Neural-network predictions for materials that may not exist (not simulated directly):

monolayer MoSSe (Se side down) on MoSi2(110) by ML-r2SCAN+rVV10 → unrelaxed separation energy per unit area 0.8 J m⁻²
monolayer arsenene supported on NiAl(110) by ML-r2SCAN+rVV10 → unrelaxed separation energy per unit area 1.1 J m⁻²
monolayer MoS₂ supported on PdTe₂ by ML-r2SCAN+rVV10 → unrelaxed separation energy per unit area 0.3 J m⁻²
monolayer PtTe₂ supported on Os(101̄0) by ML-r2SCAN+rVV10 → unrelaxed separation energy per unit area 2.3 J m⁻²
monolayer MoSe₂ supported on CoSi₂(111) by ML-r2SCAN+rVV10 → unrelaxed separation energy per unit area 0.4 J m⁻²
monolayer SnSe supported on Pt(111) by ML-r2SCAN+rVV10 → unrelaxed separation energy per unit area 1.9 J m⁻²
monolayer HfS₂ supported on Ru(0001) by ML-r2SCAN+rVV10 → unrelaxed separation energy per unit area 1.6 J m⁻²
monolayer InSe supported on Bi(011̄2) by ML-r2SCAN+rVV10 → unrelaxed separation energy per unit area 0.3 J m⁻²
monolayer PdS₂ supported on IrO₂(110) by ML-r2SCAN+rVV10 → unrelaxed separation energy per unit area 0.8 J m⁻²
monolayer SnSe₂ supported on Co(101̄0) by ML-r2SCAN+rVV10 → unrelaxed separation energy per unit area 4.9 J m⁻²
monolayer GaTe supported on ZrC(100) by ML-r2SCAN+rVV10 → unrelaxed separation energy per unit area 0.4 J m⁻²
monolayer arsenene supported on Cu(111) by ML-r2SCAN+rVV10 → unrelaxed separation energy per unit area 1.2 J m⁻²
monolayer MoSe₂ supported on Pt₃Sn(111) by ML-r2SCAN+rVV10 → unrelaxed separation energy per unit area 0.9 J m⁻²
monolayer SnSe₂ supported on NiAl(110) by ML-r2SCAN+rVV10 → unrelaxed separation energy per unit area 4.5 J m⁻²
monolayer WS2 on Zr(0001) by ML-r2SCAN+rVV10 → unrelaxed separation energy per unit area 2.5 J m⁻²
monolayer WSi2N4 on Mo(100) by ML-r2SCAN+rVV10 → unrelaxed separation energy per unit area 1.0 J m⁻²